Estimates for ideal, clean interfaces

{"formula": "PrCuS2(001) [P21/c] with a CdTe(110) [F-43m] overlayer", "xc": "ML-estimated r2SCAN+rVV10", "work of separation [J m⁻²]": 0.45}
{"formula": "Fm-3m Al(111) on P6/mmm YCu5(10-10)", "xc": "ML-estimated r2SCAN+rVV10", "work of separation [J m⁻²]": 2.44}
{"formula": "TiGe2(010) [Fddd] with a Sn(110) [I41/amd] overlayer", "xc": "ML-estimated r2SCAN+rVV10", "work of separation [J m⁻²]": 1.52}
{"formula": "La2SiO5(100) covered by W(110)", "xc": "ML-estimated r2SCAN+rVV10", "remark": "this method failed a lab check: a work of adhesion's change between two substrates", "work of separation [J m⁻²]": 1.4}
{"formula": "Ag2ZnSnS4(001) [I-42m] with a Hf(0001) [P63/mmc] overlayer", "xc": "ML-estimated r2SCAN+rVV10", "remark": "this method failed a lab check: work of separation", "work of separation [J m⁻²]": 3.17}
{"formula": "PtAs2(110) [Pa-3] with an AgGaS2(101) [I-42d] overlayer", "xc": "ML-estimated r2SCAN+rVV10", "work of separation [J m⁻²]": 1}
{"formula": "KNbO3(100) [Amm2] with a KMgF3(110) [Pm-3m] overlayer", "xc": "ML-estimated r2SCAN+rVV10", "work of separation [J m⁻²]": 0.48}
{"formula": "SnO2(101) [P42/mnm] with a Ba2PbO4(110) [I4/mmm] overlayer", "xc": "ML-estimated r2SCAN+rVV10", "work of separation [J m⁻²]": 1.71}
{"formula": "Sc4C3(110) [I-43d] with a TiSi2(010) [Cmcm] overlayer", "xc": "ML-estimated r2SCAN+rVV10", "remark": "this method failed a lab check: work of separation", "work of separation [J m⁻²]": 2.34}
{"formula": "Pm-3m HoRh(110) on Fm-3m CoSi2(111)", "xc": "ML-estimated r2SCAN+rVV10", "work of separation [J m⁻²]": 3.36}
{"formula": "Rb2O(110) [Fm-3m] with a PtTe(0001) [R-3m] overlayer", "xc": "ML-estimated r2SCAN+rVV10", "remark": "this method failed a lab check: work of separation", "work of separation [J m⁻²]": 0.59}
{"formula": "I4/mmm ZrH2(101) on P-3m1 CaI2(0001)", "xc": "ML-estimated r2SCAN+rVV10", "remark": "this method failed a lab check: work of separation", "work of separation [J m⁻²]": 0.22}
{"formula": "Pm-3m VIr3(100) on P6/mmm CoSn(0001)", "xc": "ML-estimated r2SCAN+rVV10", "work of separation [J m⁻²]": 5.35}
{"formula": "FeS2(100) [Pa-3] with a ZrMo2(100) [Fd-3m] overlayer", "xc": "ML-estimated r2SCAN+rVV10", "remark": "this method failed a lab check: work of separation", "work of separation [J m⁻²]": 3.87}
{"formula": "Sr3P2O8(01-12) [R-3m] with a Ho(10-10) [P63/mmc] overlayer", "xc": "ML-estimated r2SCAN+rVV10", "remark": "this method failed a lab check: work of separation", "work of separation [J m⁻²]": 1.38}
{"formula": "Mo(100) [Im-3m] with a Pt5Se4(001) [P21/c] overlayer", "xc": "ML-estimated r2SCAN+rVV10", "work of separation [J m⁻²]": 3.03}